TiNb4Sn [Cmmm] was studied in ML-r2SCAN, where its interconnect figure of merit ρλ equals 15 ×10⁻¹⁶ Ω m².
Y2Co9V [P-1] was studied in ML-r2SCAN, where its interconnect figure of merit ρλ equals 18 ×10⁻¹⁶ Ω m².
Within ML-r2SCAN, MoPd2Al [P4/mmm] is found to have an interconnect figure of merit ρλ of 11 ×10⁻¹⁶ Ω m².
La2Ag7Hg3 [P2/m] was studied in ML-r2SCAN, where its interconnect figure of merit ρλ equals 16 ×10⁻¹⁶ Ω m².
Ho2AlGe3Ir2Pd6 [P-6m2] was studied in ML-r2SCAN, where its interconnect figure of merit ρλ equals 21 ×10⁻¹⁶ Ω m².
Within ML-r2SCAN, MgCu5As2 [Immm] is found to have an interconnect figure of merit ρλ of 15 ×10⁻¹⁶ Ω m².
Sc2SiGeIr5Pd5 [R3m] was studied in ML-r2SCAN, where its interconnect figure of merit ρλ equals 16 ×10⁻¹⁶ Ω m².
MgPdCuGa [F-43m] was studied in ML-r2SCAN, where its interconnect figure of merit ρλ equals 8 ×10⁻¹⁶ Ω m².
Within ML-r2SCAN, Hf3Mn4Si4 [Cmmm] is found to have an interconnect figure of merit ρλ of 31 ×10⁻¹⁶ Ω m².
Within ML-r2SCAN, Zr4Ni7Sn6 [Im-3m] is found to have an interconnect figure of merit ρλ of 25 ×10⁻¹⁶ Ω m².
Cd16Al12Sb [Cm] was studied in ML-r2SCAN, where its interconnect figure of merit ρλ equals 18 ×10⁻¹⁶ Ω m².
Within ML-r2SCAN, Sr2NiN3Sb4 [P-4m2] is found to have an interconnect figure of merit ρλ of 31 ×10⁻¹⁶ Ω m².
Within ML-r2SCAN, HfCoTiGa [F-43m] is found to have an interconnect figure of merit ρλ of 31 ×10⁻¹⁶ Ω m².
Y2Mg [I4/mmm] was studied in ML-r2SCAN, where its interconnect figure of merit ρλ equals 24 ×10⁻¹⁶ Ω m².
Within ML-r2SCAN, Mg3PdAu2Ga3 [P2/m] is found to have an interconnect figure of merit ρλ of 14 ×10⁻¹⁶ Ω m².
Within ML-r2SCAN, InSn3 [P21/m] is found to have an interconnect figure of merit ρλ of 13 ×10⁻¹⁶ Ω m².
Within ML-r2SCAN, TaPd2As6 [C2/m] is found to have an interconnect figure of merit ρλ of 23 ×10⁻¹⁶ Ω m².
Within ML-r2SCAN, LaAu12 [R-3] is found to have an interconnect figure of merit ρλ of 20 ×10⁻¹⁶ Ω m².
Within ML-r2SCAN, AgZn4Ge4 [I4/mmm] is found to have an interconnect figure of merit ρλ of 9 ×10⁻¹⁶ Ω m².
Within ML-r2SCAN, Nb2VMo2Rh4 [R-3m] is found to have an interconnect figure of merit ρλ of 11 ×10⁻¹⁶ Ω m².
Within ML-r2SCAN, Hf5B2As [I4/mcm] is found to have an interconnect figure of merit ρλ of 19 ×10⁻¹⁶ Ω m².
Within ML-r2SCAN, Ti2MnV4Ir7 [Pmmm] is found to have an interconnect figure of merit ρλ of 14 ×10⁻¹⁶ Ω m².
Within ML-r2SCAN, Zr3Pd2 [I4/mmm] is found to have an interconnect figure of merit ρλ of 12 ×10⁻¹⁶ Ω m².
Within ML-r2SCAN, YRh2Al3 [Cmcm] is found to have an interconnect figure of merit ρλ of 16 ×10⁻¹⁶ Ω m².